Estimated by a model fitted to DFT

crystal	functional	remark	result
cubic ScSe(100)/tetragonal Ba$_{2}$OTe(001) interface	surrogate r2SCAN+rVV10	this method failed a lab check: work of separation	work of interfacial separation 0.29 J m-2
cubic Co$_{2}$FeAl(100)/tetragonal Th$_{2}$N$_{2}$Te(102) interface	surrogate r2SCAN+rVV10	this method failed a lab check: work of separation	work of interfacial separation 1.64 J m-2
RuAl(110)/MgWO$_{4}$($\bar{1}$11) (wolframite type)	surrogate r2SCAN+rVV10	this method failed a lab check: a work of adhesion's change between two substrates	work of separation (WoS) 1.24 J m-2
hexagonal Ti$_{3}$Se$_{4}$(10$\bar{1}$0)/cubic LaMg(110) interface	surrogate r2SCAN+rVV10	-	work of interfacial separation 1.62 J m-2
hexagonal RhTe(10$\bar{1}$0)/cubic NaCl(100) interface	surrogate r2SCAN+rVV10	this method failed a lab check: work of separation	work of interfacial separation 0.21 J m-2
P63/mmc Pr(0001) on P63mc MoN(11-20)	surrogate r2SCAN+rVV10	-	work of interfacial separation 3.36 J m-2
tetragonal ZrSiSe(001)/orthorhombic Ti$_{2}$Se(110) interface	surrogate r2SCAN+rVV10	-	work of interfacial separation 1.79 J m-2
I4/mcm Hf2Si(001) on Pm-3m CsPbF3(100)	surrogate r2SCAN+rVV10	this method failed a lab check: work of separation	work of interfacial separation 2.33 J m-2
cubic HoRh(110)/hexagonal ScB$_{2}$(0001) interface	surrogate r2SCAN+rVV10	-	work of interfacial separation 4.35 J m-2
hexagonal SrPd$_{5}$(0001)/cubic VRh$_{3}$(100) interface	surrogate r2SCAN+rVV10	-	work of interfacial separation 5.01 J m-2
Fe(110)/CaSnO$_{3}$(001) (orthorhombic perovskite type)	surrogate r2SCAN+rVV10	this method failed a lab check: a work of adhesion's change between two substrates	work of separation (WoS) 2.44 J m-2
Pb(111) on Li2SiO3(100) (lithium metasilicate structure)	surrogate r2SCAN+rVV10	this method failed a lab check: a work of adhesion's change between two substrates	work of separation (WoS) 0.28 J m-2
Pnnm PtGe2(110) on Im-3m Li(100)	surrogate r2SCAN+rVV10	-	work of interfacial separation 1.99 J m-2
Pm-3m TbHg(100) on P-3m1 SiTe2(01-11)	surrogate r2SCAN+rVV10	-	work of interfacial separation 2.54 J m-2
trigonal GeO$_{2}$(10$\bar{1}$0)/orthorhombic Ca$_{3}$VN$_{3}$(010) interface	surrogate r2SCAN+rVV10	-	work of interfacial separation 2.5 J m-2
hexagonal Zr(10$\bar{1}$0)/hexagonal SrPd$_{5}$(11$\bar{2}$1) interface	surrogate r2SCAN+rVV10	-	work of interfacial separation 4.03 J m-2
tetragonal Sn(100)/tetragonal Ti$_{2}$N(111) interface	surrogate r2SCAN+rVV10	-	work of interfacial separation 2.56 J m-2
orthorhombic CuTe(001)/orthorhombic Ni$_{3}$B(010) interface	surrogate r2SCAN+rVV10	-	work of interfacial separation 1.84 J m-2
tetragonal TaNi$_{2}$(001)/orthorhombic ZrSi(111) interface	surrogate r2SCAN+rVV10	-	work of interfacial separation 3.96 J m-2
cubic TiTc(110)/hexagonal FeSn(20$\bar{2}$1) interface	surrogate r2SCAN+rVV10	-	work of interfacial separation 3.67 J m-2
tetragonal Ni$_{2}$B(101)/cubic MgS(100) interface	surrogate r2SCAN+rVV10	this method failed a lab check: work of separation	work of interfacial separation 1.23 J m-2
TiN(001)/MoSi$_{2}$(110) (molybdenum disilicide type)	surrogate r2SCAN+rVV10	this method has passed no lab check, and failed one on pairs that react	work of separation (WoS) 1.95 J m-2
orthorhombic GeAsSe(001)/tetragonal KAlF$_{4}$(001) interface	surrogate r2SCAN+rVV10	-	work of interfacial separation 0.13 J m-2
Si2N2O(100)/BaNiO3(10-10) stack	surrogate r2SCAN+rVV10	-	work of interfacial separation 2.06 J m-2